Estimates, from a fitted model

ML-estimated lattice constant a [Angstrom]
In0.6Ga1.4Se3 (P61, #169): 6.83
Sr4Mn3O9 (P3, #143): 7.48
Sr3CaCrO6 (R-3c, #167): 10.02
Re1.5Pt0.5C (P63/mmc): 3.065
Sr2MgCu2 (P4/mbm): 8.23
BiTeAgSe (Fm-3m): 4.660
Gd3Li3Mo2O12 (Ia-3d): 9.25
NbTiSe (Im-3m, #229): 4.081
Ba5La2ZrAl2O13 (P63/mmc, #194): 7.35
Fe1.5Cr0.5O3 (R-3c, #167): 5.554
SnInNiW (Pm-3n, #223): 6.37
KNZn (Fm-3m, #225): 4.910
SrNi2Al9 (P6/mmm, #191): 8.22
pyrochlore Nd2Tc2O7: 9.08
Sr2CuTe0.61Mo0.39O6 (I4/m): 5.541
CsZn2CdB2O6F (P-31c): 5.582
Ca2Ag6P5 (I4/mmm, #139): 4.378
GdNdNi7 (P63/mmc, #194): 5.235
Sr2CePtO6 (Fm-3m, #225): 7.39
YPt3B0.39Sn0.61 (P4mm, #99): 4.733
HfAs0.38P0.62 (P63/mmc, #194): 3.662
ErNGe (P-62m): 4.074
ZnNi0.75Pt2.25 (Pm-3m, #221): 3.709
Tb4MgCo0.25Ru0.75 (F-43m): 13.66
Pt0.94Au0.06 (Fm-3m, #225): 5.624
Lu2Zr3N6 (R-3c, #167): 5.787
Na4IN (R-3m): 4.454
Mg2CdSb2 (P-3m1, #164): 4.457
Ca3Cd8Pd4 (Fm-3m, #225): 8.51
Ho3Si2Ni6 (Im-3m, #229): 8.63
SrZr0.08Ti0.92Ga2O6 (R3c): 6.40
CrAu3.8In0.2 (I4/m, #87): 6.93